All results below come from a machine-learned surrogate that estimates what the named method would give; none is a calculation or measurement. Some random noise has been added.

Evaluating the neutral complex binding energy for a pair of adjacent defects in WSe2 (P63/mmc) comprising Mo at a site normally held by W and Bi at a site normally held by Se with surrogate HSE06 gives about 0.29 eV.
In the surrogate HSE06 description of Ga substituting for Ge as a nearest neighbour of one Cr atom in an interstitial position in SiGe, the neutral-pair binding energy (positive when the pair is more stable than its separate neutral parts) is 1.4 eV.
The surrogate HSE06 data give the pair stabilization energy (energy saved by combining two neutral defects into a neutral complex) for a defect pair in wurtzite ZnO with the Bi-on-O substitution next to one Na atom in place of a host Zn atom as 1.0 eV.
In this work, the total binding energy (fully separated minus clustered, neutral charge states throughout) for a vacancy decorated with three Al and one Mg on adjacent substitutional sites in Si at the surrogate HSE06 level is 5.2 eV.
